Machine-learning estimates, not calculations

1. P4/mmm TiAl(001) on F-43m BN(111)B: surrogate r2SCAN+rVV10 (remark: this method failed a lab check: work of separation) W_sep 4.41 J m-2
2. Fm-3m PbS(110) on I4/mmm Th2N2Te(103): surrogate r2SCAN+rVV10 W_sep 0.68 J m-2
3. orthorhombic CsS(010) covered by rhombohedral Fe2O3(0001): surrogate r2SCAN+rVV10 W_sep 1.12 J m-2
4. orthorhombic YGe(001) covered by tetragonal Pd4S(100): surrogate r2SCAN+rVV10 W_sep 3.37 J m-2
5. P63/mmc Er(10-10) on P63mc MoN(10-10): surrogate r2SCAN+rVV10 W_sep 3.93 J m-2
6. α-SrTa2O6(101) covered by orthorhombic ScGe(010): surrogate r2SCAN+rVV10 (remark: this method failed a lab check: work of separation) W_sep 0.92 J m-2
7. rhombohedral NdAlO3(11-20) covered by cubic CdSe(110): surrogate r2SCAN+rVV10 W_sep 0.69 J m-2
8. Fe(110) on TaN-ended TaN(10−11) (tungsten carbide structure): surrogate r2SCAN+rVV10 (remark: this method has passed no lab check, and failed one on pairs that react) W_sep 4.15 J m-2
9. WC-type ZrTe(10-10) covered by hexagonal Pt2Si3(0001): surrogate r2SCAN+rVV10 W_sep 1.26 J m-2
10. cubic HfRu(110) covered by orthorhombic CaAg(001): surrogate r2SCAN+rVV10 W_sep 2.31 J m-2
11. Pm-3m TiIr3(110) on R-3m NaErS2(10-14): surrogate r2SCAN+rVV10 (remark: this method failed a lab check: work of separation) W_sep 1.82 J m-2
12. hexagonal PbI2(0001) [4H polytype] covered by hexagonal WB2(0001): surrogate r2SCAN+rVV10 (remark: this method failed a lab check: work of separation) W_sep 1.14 J m-2